Surrogate-model predictions for possibly hypothetical materials (not calculations):

Mo on the Ge site in MgGeO3 [No. 63] (in the growth limit that most favours this defect) was studied in ML-r²SCAN with HSE06 band edges (remark: further charges may be stable), where its formation energy with Fermi level in mid gap equals 0.40 eV.
Within ML-r²SCAN+rVV10, Cu3LiHg2Bi2O [No. 71] is found to have a predicted band gap of 0.00 eV.
a-Si0.73Ca0.14B0.13O0.86N0.623 was studied in ML-r²SCAN with HSE06's shift (remark: a learned potential made the glass; this method failed a lab check), where its predicted Tauc gap equals 5.24 eV.
alpha-Bi2Ti4O11 was studied in ML-DFT-HSE06, where its predicted band gap equals 3.68 eV.
Within an ML model of the study of adsorption in HSE06+D4 (starting from r²SCAN's structures), the (130) surface of Sr2CdAs2 [Cmc21] is found to have an adsorption energy of O by HSE06+D4 of 0.22 eV.
The (211) surface of Tl2AsSe [P4/mmm] was studied in ML-DFT-r2SCAN, where its work function equals 4.44 eV.
SnSe2 monolayer on a Tl (0001) electrode was studied in ML-r²SCAN+rVV10, where its unrelaxed work of separation equals 0.75 J/m².
a (001)-oriented Pb2Sb2O7 surface [No. 5] was studied in ML-DFT-r2SCAN, where its surface energy equals 0.63 J/m2.
Within ML-r²SCAN with HSE06 band edges, Ti on B's site in GdB3O6 [Cc] (in the growth that favours it most) (remark: further charges may be stable) is found to have a formation energy with Fermi level in mid gap of 1.38 eV.
amorphous Fe42Nb31B27 alloy was studied in ML-DFT-r2SCAN (remark: a learned potential made the glass; the modulus is about 15% above a fully relaxed glass's), where its Young's modulus equals 182 GPa.
Within ML-r²SCAN+rVV10, the (110) surface of GeSb2S4 [P-1] (from the bulk band edges) is found to have an ionization potential of 5.29 eV.
Within an ML model of a dielectric-dependent hybrid with spin–orbit coupling, the junction between AgNbO3 and BaxPb1−xHfO3 (x = 0.5) on a (001) AgNbO3 substrate (remark: this method failed a lab check) is found to have an electron barrier from the first layer into the second of 1.51 eV.
The (100) surface of Na3HgF7 [Cm] was studied in ML-DFT-r2SCAN, where its surface energy equals 0.27 J/m2.
The (112) surface of La3ZrP12 [P4/mmm] was studied in ML-DFT-r2SCAN, where its surface energy equals 0.59 J/m2.
Within ML-r²SCAN with HSE06's shift, amorphous 63B2O3–22.2Al2O3–14.8BaO (mol%) (remark: a learned potential made the glass; this method failed a lab check) is found to have a predicted Tauc gap of 7.07 eV.
Within ML-r²SCAN and r²SCAN+rVV10, BaSe [No. 225] is found to have a static dielectric constant of 12.0.
monolayer BiOBr on Ir(111) was studied in ML-r²SCAN+rVV10, where its unrelaxed work of separation equals 0.44 J/m².
a (110)-oriented Mg3CdSn4P8 surface [No. 122] was studied in ML-DFT-r2SCAN, where its surface energy equals 0.78 J/m2.
Within ML-DFT-r2SCAN, Ba3La2Ti2Nb2O15 [No. 164] is found to have a formation energy of -3.40 eV/atom.
Within ML-r²SCAN+U, NaSrLaFe2O7 [No. 166] (remark: without LO-TO splitting) is found to have a highest zone-center phonon of 639 cm-1.
Within ML-DFT-r2SCAN, an amorphous SiO2/HfO2 stack with an oxide layer whose cations are 75% vanadium and 25% lithium (remark: a learned potential made the glass; this method failed a lab check; the HfO2 is largely crystalline) is found to have a threshold shift of -0.522 V.
Within ML-r²SCAN and r²SCAN+rVV10, Hf2Sb2S7 [No. 44] is found to have an electronic permittivity of 8.2.
BaGe2O2N2 [No. 60] was studied in ML-GW (G0W0@r²SCAN), where its predicted band gap equals 4.72 eV.
Within ML-r²SCAN with HSE06 band edges, an O-on-Ga antisite defect in Ca2Ga4Cu2S2O7 [No. 6] (remark: further charges may be stable) is found to have a transition level above valence band (0/-1) of 0.67 eV.